Estimates for ideal, clean interfaces

P-4m2 AlInAs2(100) [zincblende (110)] on I-42d CuInSe2(101) was studied in ML-r²SCAN+rVV10, where its separation work equals 0.8 J/m^2.

Ba2ZrO4(001) [I4/mmm] with a MgSb2O6(001) [P42/mnm] overlayer was studied in ML-r²SCAN+rVV10, where its separation work equals 1.26 J/m^2.

Within ML-r²SCAN+rVV10, NaNO3(0001) [R-3c] with a PtCoO2(01-12) [R-3m] overlayer (remark: this method failed a lab check: work of separation) is found to have a separation work of 0.58 J/m^2.

HfO2(001) [P42/nmc] with a Cr2O3(0001) [R-3c] overlayer was studied in ML-r²SCAN+rVV10, where its separation work equals 1.22 J/m^2.

I41md NbAs(001) on Pmn21 AgCd2GaS4(100) was studied in ML-r²SCAN+rVV10 (remark: this method failed a lab check: work of separation), where its separation work equals 2.75 J/m^2.

Within ML-r²SCAN+rVV10, Mo2N(001) [I41/amd] with a HoS(100) [Fm-3m] overlayer is found to have a separation work of 1.98 J/m^2.

Within ML-r²SCAN+rVV10, LaAlO3(10-11) [R-3c] with a TiIr3(111) [Pm-3m] overlayer (remark: this method failed a lab check: work of separation) is found to have a separation work of 1.56 J/m^2.

I4/mmm Sr2ZnN2(001) on P4/nmm BiOI(001) was studied in ML-r²SCAN+rVV10, where its separation work equals 0.47 J/m^2.